Q: What does ML-HSE06 give for Al1 Na1 S4 Sn1 (space group I-4)?
A: The estimated minimum direct band gap is 3.83 eV.